At the ML-r2SCAN+rVV10 with HSE06 band edges level, the nickel(001)/yttrium orthoaluminate (100) interface shows an n-type barrier height of 3.29 eV.
At the ML-r²SCAN level, YZn on GaP(001) shows a γ_int of -1.33 J/m^2.
At the ML-HSE06 with spin–orbit coupling level, In0.3125Ga0.6875As0.8125Sb0.1875/gallium phosphide grown on AlAs0.6875Sb0.3125(001) (remark: this method failed a lab check) shows a ΔEc (GaP relative to In0.3125Ga0.6875As0.8125Sb0.1875) of 0.24 eV.
According to ML-r2SCAN+rVV10 with HSE06 band edges, the silver(111)/β-gallia-structured gallium oxide (100) interface has an n-type barrier height of 0.50 eV.